Machine-learning estimates, not calculations

compound, functional, remark, W_sep [J m-2]
CuPd(110) on W-ended WC(0001) (tungsten carbide structure), ML-r2SCAN+rVV10, "this method has passed no lab check, and failed one on pairs that react", 4.6
Na2HgO2(001) (I4/mmm)/CuBr(110) (F-43m) junction, ML-r2SCAN+rVV10, -, 0.2